Surrogate-model predictions

Q: What does ML-r2SCAN+rVV10 give for the V3Ge(100)/Ti2InN(10-10) interface?
A: The work of separation per unit area is 2.1 J m⁻².

Q: What does ML-r2SCAN+rVV10 give for the HfGe2(001)/NbSe2(0001) interface?
A: The work of separation per unit area is 0.9 J m⁻².

Q: What does ML-r2SCAN+rVV10 give for the ZrTe2(0001)/YZn(100) interface?
A: The work of separation per unit area is 1.8 J m⁻².

Task: estimate the ML-r2SCAN+rVV10 result for the Nb3Te(100)/BaSe(100) interface (remark: this method failed a lab check: work of separation).
Answer: work of separation per unit area 1 J m⁻²

Task: estimate the ML-r2SCAN+rVV10 result for the AgScO2(01-12)/MgO(100) interface.
Answer: work of separation per unit area 0.9 J m⁻²

Task: estimate the ML-r2SCAN+rVV10 result for the Mg3NF3(100)/cubic CuI(100) interface.
Answer: work of separation per unit area 0.8 J m⁻²

Q: What does ML-r2SCAN+rVV10 give for the Bi2Ru2O7(110)/YZn(110) interface?
A: The work of separation per unit area is 4.4 J m⁻².

Task: estimate the ML-r2SCAN+rVV10 result for the TbZn(111)/Al(111) interface.
Answer: work of separation per unit area 2.3 J m⁻²

Task: estimate the ML-r2SCAN+rVV10 result for Fm-3m Ag(100) on Pm-3m CsBr(100) (remark: this method failed a lab check: work of separation).
Answer: work of separation per unit area 0.4 J m⁻²

Q: What does ML-r2SCAN+rVV10 give for the Ru2Si(010)/YPt2(110) interface?
A: The work of separation per unit area is 3.9 J m⁻².

Q: What does ML-r2SCAN+rVV10 give for Cd(0001) on WSi-ended W5Si3(110) (W5Si3 structure) (remark: this method has passed no lab check, and failed one on pairs that react)?
A: The interface separation energy is 2.3 J m⁻².

Task: estimate the ML-r2SCAN+rVV10 result for F-43m ZnSe(110) on F-43m InSb(110).
Answer: work of separation per unit area 0.3 J m⁻²